formula & symmetry & method & hyperbolic bandwidth [eV] \\
\hline
tetragonal La$_{10}$Mg$_3$Ge$_3$BiPd$_4$ & P$\bar{4}$m2 & ML-r²SCAN & 0.000 \\
tetragonal Sr$_2$Fe$_4$PtGe$_3$ & P$\bar{4}$m2 & ML-r²SCAN & 0.000 \\
monoclinic Y$_4$TeMo$_2$S & P2/m & ML-r²SCAN & 0.000 \\
triclinic Ni$_8$GaP$_2$ & P$\bar{1}$ & ML-r²SCAN & 0.000 \\
monoclinic AsSb$_2$ & Cm & ML-r²SCAN+rVV10 & 0.000 \\
Ti3TaB4 & P2 & ML-r²SCAN & 0.000 \\
AuTe2Pd & Cm & ML-r²SCAN+rVV10 & 0.000 \\
monoclinic Y$_6$GeBi$_2$Te$_3$ & C2/m & ML-r²SCAN+rVV10 & 0.000 \\
tetragonal Sr$_2$Rh$_3$PtAl$_4$ & P$\bar{4}$m2 & ML-r²SCAN & 0.000 \\
Zr2NiPdAu2Ga2 & P-4m2 & ML-r²SCAN & 0.000 \\
trigonal Mg$_3$Pd$_4$Al$_2$ & P$\bar{3}$m1 & ML-r²SCAN & 0.000 \\
tetragonal SrPdSc$_2$In & I4mm & ML-r²SCAN & 0.000 \\